Surrogate-model predictions

- polar orthorhombic hafnia, interstitial Se diffusion, q = +2: ML-estimated r2SCAN migration barrier 1.4 eV
- Si2N2O (space group Cmc21), Se on N's site next to interstitial H: ML-HSE06 binding energy (positive if they attract) (Se_N(+1) + H_i(-1) → Se_N–H_i(0)) 1.74 eV